# Learned estimates of DFT results for possibly hypothetical materials (not calculations)

Calculations on ZnFeCl₄ [I4/mcm] with ML-r2SCAN+U yield a lattice vibrational free energy at 100 K of 25 meV atom⁻¹.

Calculations on Cd₆SeS₈ [Fm-3m] with ML-DFT (r2SCAN) yield a lattice vibrational free energy at 100 K of 24 meV atom⁻¹.

Calculations on KLi3Mg(C2O4)3 [C2/c] with ML-r2SCAN+U yield a lattice vibrational free energy at 100 K of 108 meV atom⁻¹.

Calculations on Pd₂₉Se₄ [P4mm] with ML-DFT (r2SCAN) yield a lattice vibrational free energy at 100 K of 18 meV atom⁻¹.

With ML-r2SCAN+rVV10, we obtain for IrCuZnGeTe₄ [I-4] a lattice vibrational free energy at 100 K of 18 meV atom⁻¹.

With ML-r2SCAN+U, we obtain for RbLi₃Fe(C₂O₄)₃ [C2/c] a lattice vibrational free energy at 100 K of 105 meV atom⁻¹.

With ML-DFT (r2SCAN), we obtain for Ti₂CoBP₆ [P4/mmm] a lattice vibrational free energy at 100 K of 56 meV atom⁻¹.

With ML-DFT (r2SCAN), we obtain for Sm₂ZrS₅ [Pnma] a lattice vibrational free energy at 100 K of 34 meV atom⁻¹.

With ML-DFT (r2SCAN), we obtain for C₁₈H₁₈OSi [P2₁] a lattice vibrational free energy at 100 K of 207 meV atom⁻¹.

Calculations on Rb₂KRhH₆ [P-3m1] with ML-DFT (r2SCAN) yield a lattice vibrational free energy at 100 K of 118 meV atom⁻¹.

Calculations on Sr₄SbAsO [I4mm] with ML-r2SCAN+rVV10 yield a lattice vibrational free energy at 100 K of 20 meV atom⁻¹.

Calculations on Cu3Sb2As3P2O16 [Pbam] with ML-DFT (r2SCAN) yield a lattice vibrational free energy at 100 K of 73 meV atom⁻¹.

With ML-DFT (r2SCAN), we obtain for LaSiAgCO₆ [C2/c] a lattice vibrational free energy at 100 K of 85 meV atom⁻¹.

Calculations on NiHgAs4P [C2] with ML-r2SCAN+rVV10 yield a lattice vibrational free energy at 100 K of 26 meV atom⁻¹.

With ML-DFT (r2SCAN), we obtain for NiGa₃₂As₃₂ [R3m] a lattice vibrational free energy at 100 K of 29 meV atom⁻¹.

Calculations on FePt₃Si₈ [Pm-3m] with ML-DFT (r2SCAN) yield a lattice vibrational free energy at 100 K of 45 meV atom⁻¹.